Estimates from a network trained on simulations for materials that may not exist (not first-principles results).

[ML-RPBE] Li5AsO(210) surface (Pna21): adsorption energy of H by RPBE = 0.33 eV